The following values are all machine-learning estimates of the named functional's results, rather than calculations or measurements. Some random noise has been added.

[estimated r2SCAN] The minimum segregation energy (interface minus semiconductor interior, at the most favourable site) for a substitutional In atom at the LaGe/Si(110) interface (remark: an idealized interface) is -1.24 eV.
For the Ni interstitial at the interface that Ge(001) forms with RhGe (MnP type) (remark: an idealized interface), we find the estimated r2SCAN segregation energy (dopant energy at the best interface site minus that inside the semiconductor) to be -2.1 eV.
Our estimated r2SCAN estimate of the interface segregation energy (lowest-energy interface site minus semiconductor bulk site) for a substitutional P atom at the boundary between SiGe(001) and a film of Ru2Si (remark: an idealized interface) is -1.0 eV.
The entry for the YRh5/Si(110) interface with the Se-on-Si substitution (remark: an idealized interface) records the estimated r2SCAN segregation energy (minimum dopant energy over interface sites minus its energy within the semiconductor) as -3.0 eV.
Note on interstitial Ni at the interface that Si(001) forms with RhIn (remark: an idealized interface): segregation energy per atom (most stable interface position minus a position inside the semiconductor) with estimated r2SCAN is -1.59 eV.
For the segregation energy (final minus initial energy as the dopant leaves the semiconductor interior for the best interface site) of B on the Si sublattice in the interfacial region of VN/Si(110) (remark: an idealized interface), estimated r2SCAN yields -0.82 eV.
The estimated r2SCAN result for the interfacial segregation energy of the Ti5Si3/Ge(110) interface with one Mn atom in an interstitial position (remark: an idealized interface) is -3.4 eV.
Result for Pt at an interstitial site at the boundary between Si(001) and a film of Zn (hcp) (remark: an idealized interface), estimated r2SCAN level, segregation energy: about -2.9 eV.
In this work, the dopant segregation energy for interstitial Cr in the interfacial region of Re/Si(111) (remark: an idealized interface) at the estimated r2SCAN level is -1.7 eV.
